Estimated by a model fitted to DFT

Within ML-predicted HSE06, the first-neighbour pair formed by the In-on-Ga substitution and the O_i defect in hexagonal GaN is found to have a binding energy with the Fermi level at the valence band's top of -0.1 eV.
Within ML-predicted HSE06, a single Cr interstitial immediately neighbouring Mg substituting for In in bixbyite In2O3 is found to have a complex binding energy, Mg_In(-1) + Cr_i(+3) → Mg_In–Cr_i(+2) of 1.88 eV.
The Cu_Hf substitutional defect and an empty O lattice site side by side in monoclinic HfO2 (space group P21/c) was studied in ML-HSE06, where its binding energy (positive if they attract) (Cu_Hf(-3) + v_O(+2) → Cu_Hf–v_O(-1)) equals 2.92 eV.
The Mg_Y-Se_O complex in C-type Y2O3 was studied in surrogate HSE06 (remark: shallow levels aren't counted), where its E(+3/+1) − E_VBM equals 1.17 eV.